Learned estimates of DFT results for possibly hypothetical materials (not first-principles results)

ML-r2SCAN with HSE06 band edges run on La2Ni3 contact on Ge(110) (remark: this method failed a lab check) finished: electron barrier = 0.64 eV